Properties predicted by machine learning for possibly hypothetical materials

Pu7Zr2Al3RhPb21 in Pm-3m
functional: ML-r2SCAN meta-GGA
unscreened free-carrier plasma energy ħω_p: 1.97 eV

Al4Cr3Ru6W in P-42m
functional: ML-r2SCAN meta-GGA
unscreened free-carrier plasma energy ħω_p: 2.52 eV

YScGe4Al2 in R-3m
functional: ML-r2SCAN meta-GGA
unscreened free-carrier plasma energy ħω_p: 4.50 eV

CoRh2Ga8 in C2/m
functional: ML-r2SCAN meta-GGA
unscreened free-carrier plasma energy ħω_p: 3.86 eV

Ba7Zn6In13Sn3Rh6 in Pnnm
functional: ML-r2SCAN meta-GGA
unscreened free-carrier plasma energy ħω_p: 2.46 eV

La2Pd4CuAs3 in P-4m2
functional: ML-r2SCAN meta-GGA
unscreened free-carrier plasma energy ħω_p: 3.41 eV

BaZn3 in Cmcm
functional: ML-r2SCAN meta-GGA
unscreened free-carrier plasma energy ħω_p: 3.99 eV

RuPt3 in I4/mmm
functional: ML-r2SCAN meta-GGA
unscreened free-carrier plasma energy ħω_p: 6.20 eV